compound  symmetry  method  electronic zero-frequency reflectivity R(0)
Cs₂O (cesium monoxide)  Pnma  ML-HSE06 hybrid DFT  0.094
PuNiO₃  P6₃/mmc  ML-HSE06 hybrid DFT  0.153
CoBO₃  R-3c  ML-r2SCAN+U and HSE06  0.150
Ra₅Au₂O₈  I4/mmm  ML-HSE06 hybrid DFT  0.123
ScTaO₃  C2/m  ML-r2SCAN meta-GGA  0.223
SrMg₂MoN₄  Pmn2₁  ML-HSE06 hybrid DFT  0.137
BaGaH₅  P2₁  ML-HSE06 hybrid DFT  0.099
Cs₂K₂CdAs₂  R-3m  ML-r2SCAN and r2SCAN+rVV10  0.146
Sc₃BiO₆  R-3  ML-HSE06 hybrid DFT  0.128
Ca₂Mg₂As₂Se  R-3m  ML-r2SCAN and HSE06  0.195
LiBaAl₃N₄  Cm  ML-HSE06 hybrid DFT  0.141
FeGd₂PdO₅  P4/mbm  ML-r2SCAN and HSE06  0.165
Co₄SnS₈  F-43m  ML-r2SCAN meta-GGA  0.326
CdSc2Se4  P21  ML-r2SCAN meta-GGA  0.225
P₃H₃C₆F₁₁  P-1  ML-r2SCAN and r2SCAN+rVV10  0.0454
Cd₂MgS₃  Imm2  ML-HSE06 hybrid DFT  0.133
YGaO₃  Pnma  ML-HSE06 hybrid DFT  0.110
Ba₂CaBeFe₂F₁₄  C2/c  ML-HSE06 hybrid DFT  0.0409
BaNi₅Bi₄Sb₂O₂₀  Pca2₁  ML-HSE06 hybrid DFT  0.154
Ba₃CaAlO₄(AsO₄)  Pc  ML-HSE06 hybrid DFT  0.079
CdAlSiO5  Pnnm  ML-r2SCAN+U and HSE06  0.0597
SrNi₂F₆  P-31m  ML-HSE06 hybrid DFT  0.0361
Sr₂Cu₃O₄Cl₂  I4/mmm  ML-PBEsol+U  0.138
La₂SmTaO₇  Imma  ML-r2SCAN meta-GGA  0.127
Cs2KSb  P6/m  ML-r2SCAN and r2SCAN+rVV10  0.178
Rb6WO6  P-3m1  ML-r2SCAN meta-GGA  0.073
Ca₄PAt₅  C2/m  ML-r2SCAN and r2SCAN+rVV10  0.140
Cs₃CoF₆  C2/m  ML-HSE06 hybrid DFT  0.0417
LiZrF₅  P2₁/c  ML-HSE06 hybrid DFT  0.0396
Sr6CaHf(GaO3)6  R-3  ML-r2SCAN meta-GGA  0.085
Cu₃Zn(OH)₆Br₂  R-3m  ML-r2SCAN and HSE06  0.087